According to ML-r2SCAN meta-GGA, monoclinic lanthanum gadolinium oxide (Cm) has a largest longitudinal d of 3.6 pC/N.

According to ML-r2SCAN meta-GGA, LaB3O6 (Pca21) has a largest longitudinal d of 2.3 pC/N.

According to ML-r2SCAN meta-GGA, tetragonal CaLiInF<sub>6</sub> (P4<sub>2</sub>nm) has a largest longitudinal d of 1.2 pC/N.

According to ML-r2SCAN meta-GGA, orthorhombic CdZnS<sub>2</sub> (Pmn2<sub>1</sub>) has a largest longitudinal d of 4.8 pC/N.

At the ML-r2SCAN meta-GGA level, rhombohedral Ag<sub>3</sub>SF (R3) shows a largest longitudinal d of 30.0 pC/N.

According to ML-r2SCAN meta-GGA, rhombohedral LaPS<sub>3</sub> (R3m) has a largest longitudinal d of 20.0 pC/N.

At the ML-r2SCAN meta-GGA level, orthorhombic B<sub>5</sub>Y<sub>3</sub>O<sub>12</sub> (I2<sub>1</sub>2<sub>1</sub>2<sub>1</sub>) shows a largest longitudinal d of 1.1 pC/N.

According to ML-r2SCAN+U and HSE06, orthorhombic Nd<sub>12</sub>FeO<sub>20</sub> (I222) has a largest longitudinal d of 6.3 pC/N.

At the ML-r2SCAN meta-GGA level, monoclinic KYGeO<sub>4</sub> (C2) shows a largest longitudinal d of 2.4 pC/N.

According to ML-r2SCAN+rVV10 and r2SCAN, tetragonal TlAgZn<sub>2</sub>Se<sub>4</sub> (I-42m) has a largest longitudinal d of 3.0 pC/N.

At the ML-r2SCAN meta-GGA level, hexagonal Mg<sub>3</sub>AsS<sub>4</sub>Br (P6<sub>3</sub>mc) shows a largest longitudinal d of 6.3 pC/N.

At the ML-r2SCAN and HSE06 level, tetragonal SrCd<sub>4</sub>TiO(AsO<sub>4</sub>)<sub>4</sub> (P42<sub>1</sub>2) shows a largest longitudinal d of 1.2 pC/N.